This document contains no calculations or measurements, only machine-learned estimates of what each named method would give. Some random noise has been added.

The estimated r2SCAN+rVV10 result for the relaxed work of separation of Au(001) on PtCoO2(01-12) (delafossite structure) with 8.1 atoms of Mn per square nanometre between them (remark: this method has passed no lab check, and failed one on pairs that react) is 2.99 J/m².
With estimated r2SCAN+rVV10, the separation energy per unit area (after relaxation, impurity kept on the side that minimizes the energy) for an interface holding 8.5 atoms/nm² of B between Ag(111) and ZrO2(001) (tetragonal zirconia structure) (remark: this method failed a lab check: a work of adhesion's change between two substrates) is 0.64 J/m².
For the relaxed separation work of a layer of Ir(111) on a substrate of rhenium diboride-type ReB2(10-10) with 9.3 B atoms per square nanometre sandwiched between them (remark: not checked against measurements), estimated r2SCAN yields about 4.0 J/m².
Estimated relaxed separation work for a layer of Co(0001) on a substrate of PtCoO2(01-12) (delafossite structure) with B at 0.31 monolayer coverage sandwiched between them (remark: not checked against measurements) (estimated r2SCAN): 2.84 J/m2.
As for TiN(001) in contact with TaN(10-11) (ε-TaN structure) across an interface containing 7.2 Cl atoms per square nanometre (remark: this method has passed no lab check, and failed one on pairs that react), the relaxed separation energy per unit area with estimated r2SCAN+rVV10 comes out at 1.05 J/m².
